Estimates from a network trained on simulations for known or invented materials (not calculations)

Formula & Symmetry & Theory & Size of hydrostatic d [pC/N] \\
\hline
InGaMgSe4 & No. 82 & ML-r2SCAN+rVV10 and r2SCAN & 0.02 \\
CuNiP4O12 & C2 & ML-r2SCAN+U and HSE06 & 1.84 \\